Predictions of a model fitted to DFT (not simulated directly):

O-site N (N$_{O}$) in Ag$_{2}$PO$_{3}$F (silver fluorophosphate) [C2/c] (in the growth that favours it most) was studied in ML-r2SCAN with HSE06 band edges (remark: further charges may be stable), where its ΔH$_{f}$ (E$_{F}$ = E$_{VBM}$ + E$_{g}$/2) equals 4.01 eV.
Within ML-r2SCAN with HSE06 band edges, a Sb monovacancy (V$_{Sb}$) in Cs$_{2}$AgAlSb$_{2}$ [Ibam] (in the growth that favours it most) (remark: further charges may be stable) is found to have a ΔH$_{f}$ (E$_{F}$ = E$_{VBM}$ + E$_{g}$/2) of 1.76 eV.
Cd on Se's site in Mg2Cd3Se5 [I-4m2] (in the growth that favours it most) was studied in ML-r2SCAN+rVV10 with HSE06 band edges (remark: further charges may be stable), where its ΔH$_{f}$ (E$_{F}$ = E$_{VBM}$ + E$_{g}$/2) equals 1.80 eV.
Ir on Sm's site in NaSmSe2 [R-3m] (in the growth that favours it most) was studied in ML-r2SCAN+rVV10 with HSE06 band edges (remark: further charges may be stable), where its ΔH$_{f}$ (E$_{F}$ = E$_{VBM}$ + E$_{g}$/2) equals 1.42 eV.
Within an ML model of the study of a defect (r2SCAN, against HSE06's band edges), Ga-site Cr (Cr$_{Ga}$) in GaN (gallium(III) nitride) [P6$_{3}$mc] (remark: further charges may be stable) is found to have an E$_{form}$ (mid-gap Fermi level, growth conditions favoring the defect) of 0.93 eV.
Within an ML model of the study of a defect (r2SCAN, against HSE06's band edges), C at an interstitial site (C$_{i}$) in YNb$_{3}$N$_{6}$ [P2$_{1}$/m] (remark: further charges may be stable) is found to have an E$_{form}$ (mid-gap Fermi level, growth conditions favoring the defect) of 0.97 eV.
Within an ML model of the study of a defect (r2SCAN, against HSE06's band edges), Ge on the Zn site (Ge$_{Zn}$) in ZnY$_{3}$GeN$_{5}$ [Cm] (remark: further charges may be stable) is found to have an E$_{form}$ (mid-gap Fermi level, growth conditions favoring the defect) of 0.30 eV.
S-site F (F$_{S}$) in Hf$_{2}$O(SO$_{4}$)$_{3}$ [R-3c] was studied in an ML model of the study of a defect (r2SCAN, against HSE06's band edges, with one trapped carrier's self-interaction removed) (remark: further charges may be stable), where its E$_{form}$ (mid-gap Fermi level, growth conditions favoring the defect) equals 4.71 eV.
Al-site Zn (Zn$_{Al}$) in Ba$_{3}$Al$_{3}$As$_{5}$ [R-3c] (in the growth that favours it most) was studied in ML-r2SCAN+rVV10 with HSE06 band edges (remark: further charges may be stable), where its ΔH$_{f}$ (E$_{F}$ = E$_{VBM}$ + E$_{g}$/2) equals -0.02 eV.
Within an ML model of the study of a defect (r2SCAN, against HSE06's band edges), Mn on Hf's site in HfO2 [Pnma] (remark: further charges may be stable) is found to have an E$_{form}$ (mid-gap Fermi level, growth conditions favoring the defect) of 1.45 eV.
Within ML-r2SCAN with HSE06 band edges, Cu-site Mg (Mg$_{Cu}$) in CuAl$_{3}$As$_{2}$Se$_{2}$ [P-4m2] (in the growth that favours it most) (remark: further charges may be stable) is found to have a ΔH$_{f}$ (E$_{F}$ = E$_{VBM}$ + E$_{g}$/2) of 0.62 eV.
Within an ML model of the study of a defect (r2SCAN, against HSE06's band edges), Si on P's site in Ga7AlP8 [F-43m] (remark: further charges may be stable) is found to have an E$_{form}$ (mid-gap Fermi level, growth conditions favoring the defect) of 0.49 eV.